In place of calculations or measurements, all entries below give a machine-learned model's estimate of what the named method would yield. Some random noise has been added.

Note that the estimated HSE binding energy (positive if they attract) (between neutral defects) for the (Se_Si + Mo_i) complex in Si is about 0.5 eV.
Estimated HSE | Ca on Si's site next to Pt on Si's site in diamond cubic Si (Fd-3m) | association energy (isolated defects minus complex) for neutral defects | 1.5 eV
Note that the estimated HSE E<sub>bind</sub> (neutral defects, energy released on pairing) for Re on Ge's site next to Y on Ge's site in diamond-cubic Ge (Fd-3m) is about 1.73 eV.
For the dopant segregation energy (positive if the dopant prefers the semiconductor interior to every interface site) for the NiGe (MnP type)/SiGe (001) interface with the gold interstitial (remark: an idealized interface), the estimated r²SCAN value is about -2.2 eV.
The value we adopt for the estimated HSE binding energy (positive if they attract) (between neutral defects) of the complex formed by a substitutional Bi impurity at the O site and a missing O atom in monoclinic ZrO2 is 3.4 eV.
Estimated HSE predicts the complex binding energy for neutral defects (isolated defects minus complex) for a substitutional F impurity adjacent to a substitutional Sr impurity in Ge to be about 3.5 eV.
